Estimated by a model fitted to DFT

CdTe (cadmium telluride) in #216, Cd-vacancy-assisted migration of Cd-site Ta, zinc-blende, +1 charge state
functional: ML-predicted HSE06
migration barrier: 1.51 eV

SiC in F-43m, P migration by the interstitial mechanism, 3C, charge +3
functional: ML-estimated HSE06
migration barrier: 2.45 eV

AlAs in F-43m, B migration by the interstitial mechanism, zinc-blende, charge +3
functional: ML-estimated r2SCAN
migration barrier: 0.69 eV

Al2O3 (alumina) in #167, O-vacancy-assisted migration of O-site Se, corundum, +2 charge state
functional: ML-r2SCAN
migration barrier: 2.65 eV

GaSb (gallium antimonide) in #216, interstitial Ti diffusion, zinc-blende, +2 charge state
functional: ML-predicted r2SCAN
migration barrier: 1.13 eV